HfTi4Te8 (C2)
functional: ML-r²SCAN+rVV10
bulk modulus B: 46.4 GPa

YPtAl (Pnma), neutral Y-site vacancy (V_Y), under yttrium-rich conditions
functional: ML-DFT-r2SCAN
formation energy: 3.25 eV

Ag2Al2TeSe3 (C2)
functional: ML-r²SCAN+rVV10
formation enthalpy: -0.61 eV/atom

β-Al1.25In0.5Ga0.25O3/β-AlGa0.5In0.5O3 interface, pseudomorphic on β-Al0.75In0.5Ga0.75O3(010)
functional: an ML model of a dielectric-dependent hybrid+SOC
remark: this method failed a lab check
valence band offset (β-Al1.25In0.5Ga0.25O3 relative to β-AlIn0.5Ga0.5O3): -0.09 eV

NiP3 on Si(001), with segregated Se
functional: ML-DFT-r2SCAN
interface energy E_int: 0.60 J m-2

K2PtCl4(111) (P4/mmm)/CdTe(110) (F-43m) heterostructure
functional: ML-r²SCAN+rVV10 with HSE06 band edges
valence band offset (K2PtCl4 relative to CdTe): -1.49 eV

Mn2Fe3Zn (P4/mmm)
functional: ML-r²SCAN, from the Fermi surface
directionally averaged Drude plasma energy: 3.20 eV

La5Ga2As(1 0 1) slab (I4/mcm)
functional: ML-RPBE
carbon adsorption energy calculated with the RPBE functional: 1.45 eV

As2P4Se7 (P-42m)
functional: ML-r²SCAN and r²SCAN+rVV10
static dielectric constant: 8.5

Ba4CaH10 (R-3m)
functional: ML-DFT-r2SCAN
electron effective mass m*: 0.59 m0

fcc metallic silver, single magnesium impurity atom
functional: ML-DFT-r2SCAN
heat of solution ΔH_sol from the pure element: -0.55 eV

Os6Ge5 (C2/m), pair of Os_Ge and Ge_Os antisite defects, charge: 0
functional: ML-DFT-r2SCAN
energy required to interchange two atoms on nearby lattice sites: 1.37 eV

amorphous Hf59Mo22La19 oxide
functional: ML-r²SCAN with HSE06's shift
remark: a learned potential made the glass; this method failed a lab check
estimated band gap energy by the Tauc method: 4.04 eV

O impurity in Ni at T = 450 K
functional: ML-DFT-r2SCAN
grain-boundary segregation free energy ΔG_seg: -1.33 eV

BaWTeO5F2 (P21/c), W on the Te site (W_Te)
functional: ML-r²SCAN with HSE06 band edges
remark: further charges may be stable
(0/1+) CTL above the VBM: 3.46 eV

TaNbO4 (I41), (110) surface
functional: ML-DFT-r2SCAN
ionisation energy: 4.28 eV

bilayer of RbF(H2O)2
functional: ML-r²SCAN+rVV10
remark: this method failed a lab check
work of adhesion (Wad): 0.551 J m-2

ZnAl2O4 (Fd-3m), Al and Zn on each other's sites, charge: 0
functional: ML-DFT-r2SCAN
energy required to interchange two atoms on nearby lattice sites: 0.87 eV

a-Al2O3 with a largely disordered La3W overlayer, with 4.5 interfacial O atoms per nm²
functional: ML-DFT-r2SCAN
remark: a learned potential made the glass; this method failed a lab check
effective work function (EWF): 2.99 eV

ScMoO3 (R32)
functional: ML-r²SCAN+U
bulk modulus B: 191 GPa

In0.5Ga0.5As0.9375Sb0.0625/ZnTe0.375Se0.625 interface, pseudomorphic on GaAs(001)
functional: ML-HSE06+SOC
remark: this method failed a lab check
conduction band offset (ZnSe0.625Te0.375 relative to In0.5Ga0.5As0.9375Sb0.0625): 0.72 eV

a-ZrO2 with a MoPb overlayer
functional: ML-DFT-r2SCAN
remark: a learned potential made the glass
unrelaxed work of separation: 0.34 J m-2

LuSiAgO4 (P-1)
functional: ML-r²SCANh
ion-clamped dielectric constant: 3.49

NbB(001) (Cmcm) on top of Dy2O3(110) (Ia-3)
functional: ML-r²SCAN+rVV10 with HSE06 band edges
remark: this method failed a lab check; 4f levels left out
Schottky barrier Φn: 1.42 eV

Pbcn Mo2C(010) on P4mm BaTiO3(100)
functional: ML-r²SCAN+rVV10 with HSE06 band edges
remark: this method failed a lab check
Schottky barrier Φn: 0.29 eV

P4/nmm BaHCl(001) on R-3m Sb2Te3(0001)
functional: ML-r²SCAN+rVV10 with HSE06 band edges
valence band offset (BaHCl relative to Sb2Te3): -1.57 eV

Ti(10-10)–1L-antimonene interface
functional: ML-r²SCAN+rVV10
unrelaxed work of separation W_sep: 5.03 J m-2

Rb2S2 (Immm)
functional: ML-r²SCAN+rVV10
remark: without LO-TO splitting
maximum zone-center phonon frequency (no LO-TO splitting): 477 1/cm

AgCuFeCrO4 (Pmc21)
functional: ML-r²SCAN+U
electron effective mass m*: 2.00 m0

CsK2P (Fm-3m), Ge incorporated on the P sublattice (Ge_P)
functional: ML-r²SCAN with HSE06 band edges
remark: further charges may be stable
(0/1+) CTL above the VBM: 0.57 eV

Ir(111)–1L-phosphorene interface
functional: ML-r²SCAN+rVV10
unrelaxed work of separation W_sep: 3.42 J m-2

BaYbCo4O7 (Cc)
functional: ML-DFT-HSE06
estimated band gap: 2.30 eV